{"formula": "Al₂Ca₃Sb₄ (110)", "sg": "Pnnm", "xc": "ML-r²SCAN+rVV10", "ionisation energy [eV]": 4.0}
{"formula": "Al₂Sc₂TeCN", "sg": "P2₁/m", "xc": "ML-r2SCAN", "E_f [eV/atom]": -1.0}
{"formula": "PtIn₂(111) grown on Mg₄Ta₂O₉(0001)", "xc": "ML-r²SCAN+rVV10", "remark": "this method failed a lab check", "work of separation [J/m2]": 0.8}
{"formula": "InAlHf", "sg": "P6̄2m", "xc": "ML-PBEsol", "bulk resistivity at room temperature [uOhm cm]": 45}
{"formula": "MnAg₂GeTe₄", "sg": "Pmn2₁", "xc": "ML-r2SCAN", "low-frequency dielectric constant": 12}
{"formula": "silver(111)/cobalt triantimonide (110) stack", "xc": "ML-r²SCAN+rVV10 with HSE06 band edges", "remark": "this method failed a lab check", "Schottky barrier Φ_n [eV]": 0.7}
{"formula": "HfGa₃ on top of silicon(001), with In segregation", "xc": "ML-r2SCAN", "interface energy per unit area [J/m2]": 1.1}
{"formula": "amorphous Al0.9Ga0.1O1.5 on GaN", "xc": "ML-r²SCAN with hybrid band edges", "remark": "a learned potential made the glass; this method failed a lab check", "conduction band offset (Al₀.₉Ga₀.₁O₁.₅ relative to GaN) [eV]": 2.3}
{"formula": "amorphous Ge₁₈Sb₃₀P₁₃S₃₉", "xc": "ML-r²SCAN+rVV10", "remark": "a learned potential made the glass", "material density [g/cc]": 4.1}
{"formula": "MgAgB", "sg": "P-3m1", "xc": "ML-r2SCAN", "E_f [eV/atom]": -0.1}
{"formula": "In₂V₃Mn₃Ac₃Si₂O₂₁", "sg": "C2/c", "xc": "ML-r2SCAN", "bulk modulus B [GPa]": 130}
{"formula": "Y₂C₃O₉", "sg": "I2₁3", "case": "Hᵢ", "xc": "ML-HSE06", "remark": "further charges may be stable", "charge-state transition level (0/+) referenced to the VBM [eV]": 4.5}
{"formula": "Ag₃PSe₄", "sg": "I4̄2m", "case": "Hf_Ag", "xc": "ML-DD-RSH-CAM", "remark": "further charges may be stable", "charge-state transition level (0/+) referenced to the VBM [eV]": 1.4}
{"formula": "CdZnAl₄O₈", "sg": "P31m", "xc": "an ML model of an optimally tuned hybrid", "estimated electronic band gap [eV]": 5.6}
{"formula": "Pd₂MgY₂", "sg": "Immm", "case": "Mg/Pd site exchange, charge: 0", "xc": "ML-r2SCAN", "antisite pair formation energy (nearby sites) [eV]": 1.0}
{"formula": "Rh₄FeMn₃", "sg": "Pmmm", "xc": "ML-r2SCAN", "plasma frequency [eV]": 4.1}